Please note that all values here are machine-learned estimates of the indicated method's results, not actual calculations or measurements. Some random noise has been added.

Checked the estimated r2SCAN+rVV10 work of separation (relaxed, with the impurity staying on whichever surface gives the lower energy) for an overlayer of Ta(110) on rock salt-type HfC(001) with F impurities at 5.6e14 cm⁻² at the buried interface (remark: this method has passed no lab check, and failed one on pairs that react) and got 1.4 J/m2.
When Ag(001) on Al-ended Ti2AlC(0001) (211 MAX structure) with 5.2e14 atoms/cm² of F where the two meet (remark: not checked against measurements) is treated with estimated r2SCAN, the interfacial work of separation (both surfaces relaxed, impurity retained by the one that binds it more strongly) is 0.9 J/m².
The relaxed work of separation (cost per unit area of detaching the film, with the impurity on the more favourable face) that estimated r2SCAN assigns to an overlayer of TiN(001) on TiSi-ended Ti5Si3(0001) (Mn5Si3 structure) with O at 0.23 monolayer coverage at the buried interface (remark: not checked against measurements) is 1.0 J/m².
Method: estimated r2SCAN+rVV10; property: relaxed adhesion energy (work per area to split the interface, minimized over which surface keeps the impurity); structure: a layer of Au(001) on a substrate of aluminium diboride-type ScB2(10-11) with 0.62 ML of Cr sandwiched between them (remark: this method has passed no lab check, and failed one on pairs that react); value: 3.59 J/m².
